Neural-network predictions

ML-r2SCAN+rVV10 gives Cu(001) in contact with rock salt-type BaO(110) (remark: this method failed a lab check) an interfacial work of separation of 1.14 J/m^2.
ML-r2SCAN+rVV10 predicts that Zn(0001) in contact with rock salt-type BaO(110) (remark: this method failed a lab check) has an interfacial work of separation of 1.16 J/m^2.
ML-r2SCAN+rVV10 predicts that Cu3Au(111) on YVO4(100) (zircon structure) (remark: this method failed a lab check) has an interfacial work of separation of 0.67 J/m^2.
ML-r2SCAN+rVV10 gives Ir(111) on VN(110) (rock salt structure) (remark: this method failed a lab check) an interfacial work of separation of 3.96 J/m^2.
ML-r2SCAN+rVV10 predicts that Cd(0001) in contact with anti-CdI2-type Ta$_2$C(01−12) (remark: this method failed a lab check) has an interfacial work of separation of 2.52 J/m^2.
ML-r2SCAN+rVV10 predicts that NiAl(110) on CuAlO2(01−12) (delafossite structure) (remark: this method failed a lab check) has an interfacial work of separation of 1.16 J/m^2.
ML-r2SCAN+rVV10 gives TiN(001) in contact with Sc-terminated aluminium diboride-type ScB$_2$(0001) (remark: this method failed a lab check) an interfacial work of separation of 2.27 J/m^2.
ML-r2SCAN+rVV10 gives CuAu(101) in contact with SiO$_2$(0001) (quartz type) (remark: this method failed a lab check) an interfacial work of separation of 0.33 J/m^2.